Estimated by a model fitted to DFT

Task: estimate the ML-r²SCAN+rVV10 result for tetragonal Fe2B(101) on orthorhombic AlInN2(110) [wurtzite (10-10)] (remark: this method failed a lab check: work of separation).
Answer: separation work 1.91 J/m²

Task: estimate the ML-r²SCAN+rVV10 result for bcc Nb(110) on orthorhombic CaZrO3(100) (remark: this method failed a lab check: work of separation).
Answer: separation work 2.14 J/m²

Q: What does ML-r²SCAN+rVV10 give for A15 Nb3Au(111) on cubic Fe(111)?
A: The separation work is 5.47 J/m².

Q: What does ML-r²SCAN+rVV10 give for orthorhombic V3B4(110) on monoclinic HfSe3(001) (remark: this method failed a lab check: work of separation)?
A: The separation work is 1.1 J/m².